However they are worded, all statements below give machine-learned estimates of the named method's results, not calculations or measurements. Some random noise has been added.

Property: relaxed separation work (lower of the values for leaving the impurity on the film or on the substrate); system: the Cu(001)/Mo2C(111) (ζ-Fe2N structure) junction incorporating 0.25 ML of Cl (remark: not checked against measurements); ML-predicted r2SCAN value: about 0.7 J/m².
With the ML-predicted HSE06 functional, the pair binding energy (neutral charge states, negative if unbound) for a defect pair in SiGe (F-43m) with the Ta interstitial next to a single Sn atom replacing Si works out to -0.1 eV.
We consider one Cl atom in an interstitial position paired with the Cr interstitial at nearest-neighbour distance in silicon, for which the ML-predicted HSE06 binding energy (separated minus paired, all defects neutral) is 0.7 eV.
The ML-predicted r2SCAN functional places the relaxed work of separation (cost per unit area of detaching the film, with the impurity on the more favourable face) for CuAu(101) deposited over Cl impurities at 1.3e15 cm⁻² on tugarinovite-type MoO2(-101) (remark: not checked against measurements) at 1.1 J/m².
The ML-predicted r2SCAN value of the interfacial work of separation (both surfaces relaxed, impurity retained by the one that binds it more strongly) for FeB-type HfSi(210) coated with Sn(100), with 4.7 Cl atoms per square nanometre at the boundary (remark: not checked against measurements) is 0.2 J/m².
Applied to one Co atom in place of a host Zr atom and an interstitial Hf atom on neighbouring sites in HfZrO4 (Pc) (remark: all defects neutral), ML-predicted HSE06 gives the pairwise binding energy as 8.82 eV.
In this work, the interfacial dopant segregation energy for the N-on-Si substitution at the junction of Ir and Si(110) (remark: an idealized interface) at the ML-predicted r2SCAN level is about -4.0 eV.
According to ML-predicted HSE06, the neutral-pair binding energy for an interstitial Pt atom and the W_Hf substitutional defect on neighbouring sites in HfSiO4 equals 5.2 eV.
Next is a complex of a vacancy left by a missing O atom and one Bi atom in place of a host Al atom at nearest-neighbour separation in Al2O3 (R-3c) (remark: all defects neutral), where ML-predicted HSE06 puts the defect-defect binding energy at 3.7 eV.
Density functional theory with ML-predicted HSE06 puts the binding energy (neutral pair relative to its separate neutral parts, positive if bound) for interstitial Al next to the S-on-As substitution in GaAs at 0.0 eV.
Note that the ML-predicted r2SCAN solute segregation energy (energy with the dopant at its preferred interface site less that with it in the semiconductor) for substitutional As on the Si site in the interfacial region of Pb/Si(110) (remark: an idealized interface) is -1.4 eV.
Here the interface segregation energy (referenced to the dopant inside the semiconductor, negative if the best interface site attracts it) for the Se_Si substitutional defect at the interface of amorphous ErLaO3 on Si(001) (remark: an idealized interface; a learned potential made the glass) is given by ML-predicted r2SCAN as -1.19 eV.
The short answer is that the ML-predicted r2SCAN+rVV10 relaxed work of separation (cost per unit area of detaching the film, with the impurity on the more favourable face) for the Cr(110)/Si2N2O(110) (sinoite structure) interface after the addition of 6.6 S atoms per square nanometre (remark: this method failed its lab check) is 0.41 J/m2.
The ML-predicted HSE06 result for the binding energy of the added interstitial of the defect in germanium made by adding an interstitial Fe atom to a vacancy whose nearest neighbours include four Sn (remark: all defects neutral) is about 1.4 eV.
Result for Hf at a site normally held by Ge and substitutional Nb on the Ge site side by side in germanium, ML-predicted HSE06 level, neutral binding energy (referenced to the two isolated neutral defects, positive if pairing is favoured): 2.0 eV.
If you need the interfacial segregation energy (energy at the preferred interface site, taking the semiconductor interior as zero) for substitutional Be at the interface that Ge(110) forms with Zr5Ge3 (remark: an idealized interface), ML-predicted r2SCAN gives -1.0 eV.
We report the ML-predicted HSE06 neutral-interstitial binding energy for Ge containing the Ag interstitial attached to a vacant site bordered by two B in substitutional positions as 4.1 eV.
The ML-predicted HSE06 functional places the pairing energy (isolated neutral defects minus neutral pair, positive if bound) for interstitial O immediately neighbouring Sn at a site normally held by C in diamond at 1.5 eV.
